Estimates from a network trained on simulations for possibly hypothetical materials (not first-principles results).

When the (101) surface of Ca7InFe7As7F10 (Cc) is calculated with ML-r2SCAN+rVV10, the IP is 3.79 eV.
When La2WO6 (131) (No. 68) is calculated with ML-r2SCAN, the IP is 6.40 eV.
We ran ML-r2SCAN on Tl2Bi2O(PO4)2 (010) (No. 14) and found that its IP is 5.92 eV.
When La3TiO6 (001) (No. 11) is calculated with ML-r2SCAN+U+rVV10, the IP is 2.78 eV.
We ran ML-r2SCAN on the (112) surface of BaWO4 (I41/a) and found that its IP is 7.13 eV.
We ran ML-r2SCAN+D4 on AlI3 (101) (No. 12) and found that its IP is 6.53 eV.
We ran ML-r2SCAN+U+rVV10 on LaYFe2WO8 (01-11) (No. 164) and found that its IP is 4.42 eV.
When CuMgSi2O6 (20-1) (No. 15) is calculated with ML-r2SCAN, the IP is 6.55 eV.
We ran ML-r2SCAN on the (100) surface of K2SnSe2S (Cmc21) and found that its IP is 4.89 eV.
We ran ML-r2SCAN on CaTl4S3 (110) (No. 140) and found that its IP is 4.32 eV.
When CdZn3S4 (102) (No. 121) is calculated with ML-r2SCAN+rVV10, the IP is 6.32 eV.
We ran ML-r2SCAN+rVV10 on the (110) surface of CsCaSb (F-43m) and found that its IP is 3.13 eV.
We ran ML-r2SCAN+rVV10 on Sr3SnSe3S (11-20) (No. 160) and found that its IP is 4.04 eV.
We ran ML-r2SCAN+D4 on Sc2Te3 (0001) (No. 166) and found that its IP is 5.81 eV.
When ZnC2O2F4 (110) (No. 59) is calculated with ML-r2SCAN+rVV10, the IP is 8.17 eV.
When GeSiS3 (001) (No. 2) is calculated with ML-r2SCAN+rVV10, the IP is 6.08 eV.